Estimates for ideal, clean interfaces

At the estimated r2SCAN+rVV10 level, BaMoO₃(110) on Zr(101̄1) shows a work of separation of 3 J/m².
According to estimated r2SCAN+rVV10, TaN(112̄0) [P6̄2m] on TaTe₄(100) has a work of separation of 0.4 J/m².
According to estimated r2SCAN+rVV10, Ir(111)/rutile-structured IrO₂(101) (remark: this method has passed no lab check, and failed one on pairs that react) has a work of separation of 2.8 J/m².
According to estimated r2SCAN+rVV10, Fm-3m ZrB12(110) on Pm-3n Nb3Pt(110) has a work of separation of 5.7 J/m².
According to estimated r2SCAN+rVV10, RuAl(100) on La₂O₂Te(103) (remark: this method failed a lab check: work of separation) has a work of separation of 2.1 J/m².
At the estimated r2SCAN+rVV10 level, P63/mmc ZrNi3(10-11) on P63/mmc Os(0001) shows a work of separation of 4.9 J/m².
At the estimated r2SCAN+rVV10 level, TaIr₃(100) on PdGa(100) shows a work of separation of 3.7 J/m².
At the estimated r2SCAN+rVV10 level, Nb(100) on Cu₆Sn₅(110) shows a work of separation of 3.5 J/m².
At the estimated r2SCAN+rVV10 level, R-3m Bi2Te2Se(0001) on I-42d AgGaTe2(101) shows a work of separation of 0.2 J/m².
At the estimated r2SCAN+rVV10 level, AuSn(0001) on KF(100) (remark: this method failed a lab check: work of separation) shows a work of separation of 0.3 J/m².
At the estimated r2SCAN+rVV10 level, I4/mmm Hf3Te2(001) on P4132 Nb3Al2C(100) shows a work of separation of 1.3 J/m².
At the estimated r2SCAN+rVV10 level, TiAl(101) on Ti(101̄1) shows a work of separation of 3.8 J/m².